{"formula": "ScZn2O2N", "sg": "Cmc21, No. 36", "case": "N_O", "xc": "ML-r2SCAN with HSE06 band edges", "remark": "further charges may be stable", "transition level above valence band (0/-1) [eV]": 1.26}
{"formula": "In2PbTl2S5", "sg": "Cm, No. 8", "case": "Va_Tl", "xc": "ML-HSE06", "remark": "further charges may be stable", "transition level above valence band (0/-1) [eV]": 0.01}
{"formula": "CaSr5Se6", "sg": "C2/m, No. 12", "case": "Se_Sr", "xc": "ML-r2SCAN+rVV10 with HSE06 band edges", "remark": "further charges may be stable", "transition level above valence band (0/-1) [eV]": 1.84}
{"formula": "CuKO3", "sg": "R-3", "case": "C on O's site", "xc": "ML-r2SCAN with HSE06 band edges", "remark": "further charges may be stable", "transition level above valence band (0/-1) [eV]": 2.48}